Estimated by a model fitted to DFT

## CaHI(001) on InSb(100)
ML-r²SCAN+rVV10 results
work of separation: 0.2 J/m²

## ZrB2(11-20) on Nb3Sn(100)
ML-r²SCAN+rVV10 results
work of separation: 4.6 J/m²

## Cmcm YSi(010) on Im-3m W(111)
ML-r²SCAN+rVV10 results
work of separation: 3.5 J/m²

## Ni3Si(110) on CaZrO3(010)
ML-r²SCAN+rVV10 results
remark: this method failed a lab check: work of separation
work of separation: 1.8 J/m²

## Pd3Sn(110) on Gd2BiO2(101)
ML-r²SCAN+rVV10 results
work of separation: 1.9 J/m²

## ZrNi3(10-10) on MgAs4(101)
ML-r²SCAN+rVV10 results
remark: this method failed a lab check: work of separation
work of separation: 2.2 J/m²

## CrSb(10-10) on LaCu2(10-11)
ML-r²SCAN+rVV10 results
work of separation: 1.9 J/m²

## V2AlC(0001) on CaPtO3(110)
ML-r²SCAN+rVV10 results
remark: this method failed a lab check: work of separation
work of separation: 5.6 J/m²